Approximate values from a learned model for materials that may not exist.

Formula  Space group  Theory  Conduction-band effective mass [mₑ]
InPS3  Pnma  ML-r2SCAN+rVV10  0.48
Cl13In5K6Rb2  P2/m  ML-r2SCAN+rVV10  0.83